{"formula": "BaAgAs2", "sg": "Cmcm", "xc": "ML-r²SCAN+rVV10", "interband contribution to ε2 at 1.25 eV": 5.94}
{"formula": "ScTi2NiCu2In3", "sg": "Amm2, No. 38", "xc": "ML-r2SCAN", "interband contribution to ε2 at 1.25 eV": 32.5}